Surrogate-model predictions

{"formula": "wurtzite AlN", "case": "complex of a S atom occupying a N site and a W_Al substitution", "xc": "ML-estimated HSE06", "stabilization energy of the pair in S_N(+1) + W_Al(+3) → S_N–W_Al(+4) [eV]": -1.7}
{"formula": "monoclinic ZrO2", "sg": "P21/c", "case": "In on Zr's site next to interstitial vanadium (V, which isn't a vacancy)", "xc": "ML-HSE06", "binding energy (positive if they attract) (In_Zr(-1) + vanadium_i(-1) → In_Zr–vanadium_i(-2)) [eV]": 0.22}
{"formula": "silicon", "case": "complex of Pd substituting for Si and an extra, interstitial O atom", "xc": "ML-estimated HSE06", "remark": "shallow levels aren't counted", "+1/0 charge-state transition energy above the VBM [eV]": 0.14}
{"formula": "crystalline InGaZnO4, with Ga and Zn ordered in rows", "case": "complex of Nb at a Ga site and the O vacancy", "xc": "estimated HSE06", "remark": "shallow levels aren't counted", "charge transition level (+4/+2) below the conduction band minimum [eV]": 1.01}
{"formula": "hafnon, HfSiO4", "case": "complex of a Ge atom occupying a Si site and P in place of one Si atom", "xc": "estimated HSE06", "E_B (neutral) [eV]": 0.41}
{"formula": "wurtzite GaN", "sg": "P63mc", "case": "As_N-O_i pair", "xc": "ML-HSE06", "remark": "shallow levels aren't counted", "location of ε(0/-2) above the valence band edge [eV]": 2.55}
{"formula": "α-quartz SiO2", "sg": "P3221", "case": "1NN complex of an interstitial O atom with Cu at an interstitial site", "xc": "ML-estimated HSE06", "binding energy (positive if they attract) (Cu_i(+1) + O_i(-2) → Cu_i–O_i(-1)) [eV]": 3.06}
{"formula": "beta-Si3N4", "sg": "P63/m", "case": "complex of a vacant N site and the N monovacancy at nearest-neighbour separation", "xc": "ML-estimated HSE06", "charge-neutral pair binding energy [eV]": 1.67}
{"formula": "monoclinic HfO2", "case": "nearest-neighbour configuration of As occupying one O site and Y occupying one Hf site", "xc": "ML-predicted HSE06", "binding energy (positive if they attract) (between neutral defects) [eV]": 2.42}
{"formula": "bulk 2H-WSe2", "case": "Ca_i with charge +2", "xc": "ML-r2SCAN", "kinetic barrier to long-range diffusion [eV]": 1.47}
{"formula": "rutile GeO2", "case": "Na_Ge-Ni_i pair", "xc": "ML-estimated HSE06", "binding energy (positive if they attract) (Na_Ge(-3) + Ni_i(+2) → Na_Ge–Ni_i(-1)) [eV]": 3.42}
{"formula": "InP", "sg": "F-43m", "case": "+3 state of interstitial Mn atoms, zinc-blende", "xc": "ML-predicted HSE06", "migration energy [eV]": 1.24}
{"formula": "periclase (MgO)", "case": "Nb on Mg's site next to interstitial Na", "xc": "ML-estimated HSE06", "binding energy (positive if they attract) (Nb_Mg(0) + Na_i(+1) + e⁻ → Nb_Mg–Na_i(0)) [eV]": 0.58}
{"formula": "tetragonal rutile SnO2", "case": "one Cr atom in an interstitial position and La on the Sn sublattice side by side", "xc": "estimated HSE06", "remark": "shallow levels aren't counted", "location of ε(+3/+2) above the valence band edge [eV]": 0.03}
{"formula": "GaAs", "case": "+3 state of interstitial Co, zinc-blende", "xc": "ML-r2SCAN", "hopping barrier for long-range diffusion [eV]": 0.97}
{"formula": "A-type La2O3", "case": "nearest-neighbor pair of interstitial H and Ta replacing a La atom", "xc": "ML-predicted HSE06", "remark": "shallow levels aren't counted", "position of the -1/-3 level above the VBM [eV]": 5.1}